Machine-learning estimates, not calculations

* monoclinic hafnium(IV) oxide in P2_1/c, complex of O on the Hf site and a Cu interstitial defect: surrogate HSE association energy for (O_Hf-Cu_i) (q = -3) formed from O_Hf (q = -4) + Cu_i (q = +1) (positive = bound) 2.93 eV